Calculated results with some random noise added

When a complex of zinc substituting for gallium and a missing gallium atom in β-Ga2O3 [C2/m] is calculated with approximate HSE06 (remark: Zn_Ga–v_Ga(-3) may not be converged; Zn_Ga–v_Ga can rearrange into a lower defect), the transition level above valence band (0/-3) is 1.69 eV.